ML-r2SCAN predicts that Zr3Ca2O8 (space group No. 166) (300 K) has a lattice contribution to thermal conductivity in the isotopically pure limit of 7.8 W/(m K).
ML-r2SCAN predicts that Ir3Tm (space group No. 139) (remark: 4f levels left out) has a predicted band gap Eg of 0.00 eV.